Estimated by a model fitted to DFT

| crystal | symmetry | case | method | migration barrier [eV] |
|---|---|---|---|---|
| wurtzite BeO | #186 | nitrogen interstitial migration, 1+ charge state | ML-predicted hybrid DFT (HSE06) | 2.31 |
| rhombohedral LiTaO3 | #161 | germanium interstitial migration, 2- charge state | ML-estimated DFT (r2SCAN) | 0.99 |
| rock-salt TiC | #225 | fluorine interstitial migration | ML-predicted DFT (r2SCAN) | 2.93 |
| zinc-blende ZnS | #216 | Vac_S-mediated F_S diffusion, 1+ charge state | surrogate hybrid DFT (HSE06) | 2.51 |
| θ-Al2O3 | #12 | Vac_O-mediated Br_O diffusion, 3+ charge state | surrogate DFT (r2SCAN) | 2.43 |
| 3C-SiC | #216 | Vac_C-mediated Zn_C diffusion, 2+ charge state | ML-estimated DFT (r2SCAN) | 5.32 |
| Y2O3 | Ia-3 | Mn migration by the vacancy mechanism, bixbyite, on Y's site, paired with a vacancy of Y, charge -4 | ML-hybrid DFT (HSE06) | 2.27 |
| YF3 | Pnma | S migration by the interstitial mechanism, orthorhombic, charge 0 | surrogate hybrid DFT (HSE06) | 0.58 |